Surrogate-model predictions

Within ML-r2SCAN+rVV10, Fm-3m Al(111) on R-3m LaCuO2(11-20) (remark: this method failed a lab check: work of separation) is found to have a work of interfacial separation of 1.18 J m⁻². SiO2(100) [P41212]/rhombohedral IrF3(10-14) was studied in ML-r2SCAN+rVV10, where its work of interfacial separation equals 2.54 J m⁻². Within ML-r2SCAN+rVV10, fcc Cu(100)/triclinic CaGe2O5(10-1) (remark: this method failed a lab check: work of separation) is found to have a work of interfacial separation of 1.53 J m⁻². hexagonal TiSe(10-10)/tetragonal KInTe2(110) was studied in ML-r2SCAN+rVV10 (remark: this method failed a lab check: work of separation), where its work of interfacial separation equals 0.66 J m⁻². P42/m La2Pd2O5(110) on C2/m ZnV2O6(10-1) was studied in ML-r2SCAN+rVV10, where its work of interfacial separation equals 1.12 J m⁻². Within ML-r2SCAN+rVV10, Na(110) bonded to RuB2(110) (remark: this method has passed no lab check, and failed one on pairs that react) is found to have a work of separation (WoS) of 1.79 J m⁻². monoclinic MnPS3(001)/cubic CdS(110) was studied in ML-r2SCAN+rVV10, where its work of interfacial separation equals 0.22 J m⁻². tetragonal Ba3SiO5(001)/rhombohedral KPrO2(10-14) was studied in ML-r2SCAN+rVV10, where its work of interfacial separation equals 0.87 J m⁻². cubic NdSe(100)/cubic ScAl3(100) was studied in ML-r2SCAN+rVV10, where its work of interfacial separation equals 1.93 J m⁻². full-Heusler Co2FeAl(110)/NaCl-type HgPo(110) was studied in ML-r2SCAN+rVV10, where its work of interfacial separation equals 2 J m⁻². Pt(001) bonded to B-terminated AlB2(0001) was studied in ML-r2SCAN+rVV10 (remark: this method has passed no lab check, and failed one on pairs that react), where its work of separation (WoS) equals 3.76 J m⁻². Within ML-r2SCAN+rVV10, face-centered cubic Pt(111)/tetragonal Ta5Si3(110) is found to have a work of interfacial separation of 5.55 J m⁻². Within ML-r2SCAN+rVV10, orthorhombic BaAg2(011)/monoclinic NbSb2(10-1) is found to have a work of interfacial separation of 1.25 J m⁻². orthorhombic Pd2B(010)/rhombohedral CaCN2(01-12) was studied in ML-r2SCAN+rVV10 (remark: this method failed a lab check: work of separation), where its work of interfacial separation equals 0.9 J m⁻². hexagonal Ti2AlC(0001)/hexagonal Mg(10-10) was studied in ML-r2SCAN+rVV10, where its work of interfacial separation equals 2.75 J m⁻². tetragonal HfSiS(001)/hexagonal Sm(0001) was studied in ML-r2SCAN+rVV10, where its work of interfacial separation equals 1.89 J m⁻². Within ML-r2SCAN+rVV10, hexagonal NbN(10-11)/tetragonal TaO2(101) is found to have a work of interfacial separation of 3.05 J m⁻². Within ML-r2SCAN+rVV10, orthorhombic HfSi(210)/cubic KBr(100) (remark: this method failed a lab check: work of separation) is found to have a work of interfacial separation of 0.4 J m⁻². Al3Sc(111) bonded to VN(001) was studied in ML-r2SCAN+rVV10 (remark: this method has passed no lab check, and failed one on pairs that react), where its work of separation (WoS) equals 1.87 J m⁻². Ru(0001) bonded to Mo2N(101) was studied in ML-r2SCAN+rVV10 (remark: this method has passed no lab check, and failed one on pairs that react), where its work of separation (WoS) equals 4.31 J m⁻². Within ML-r2SCAN+rVV10, Ti(0001) bonded to WSi2(001) (remark: this method has passed no lab check, and failed one on pairs that react) is found to have a work of separation (WoS) of 4.65 J m⁻². monoclinic NdSe2(100)/tetragonal KrF2(112) was studied in ML-r2SCAN+rVV10, where its work of interfacial separation equals 1.6 J m⁻². Within ML-r2SCAN+rVV10, orthorhombic CrSBr(001)/orthorhombic Si2N2O(110) is found to have a work of interfacial separation of 0.3 J m⁻². Within ML-r2SCAN+rVV10, Rh(001) bonded to Zr-terminated CaZrO3(010) (remark: this method failed a lab check: a work of adhesion's change between two substrates) is found to have a work of separation (WoS) of 1.79 J m⁻².